crystal	space group	system	functional	surface energy [J/m^2]
La2Si4CN6	P21/c, #14	(021)-oriented surface	ML-r2SCAN	1.80
Fe3Al7	C2/m, #12	(010)-oriented surface	ML-r2SCAN+rVV10	1.78
CuHfSnO5	P1	(110) surface	ML-r2SCAN+rVV10	1.39
Cs2Te2O7	C2, #5	(100)-oriented surface	ML-r2SCAN	0.32
MgSc3N4	Cm, #8	(310)-oriented surface	ML-r2SCAN	1.28
PrRu2Pd	Pmma, #51	(103)-oriented surface	ML-r2SCAN	1.60
NbVNi	Amm2, #38	(013)-oriented surface	ML-r2SCAN	2.71
Sc3SmH8	Pm-3m, #221	(111)-oriented surface	ML-r2SCAN	0.91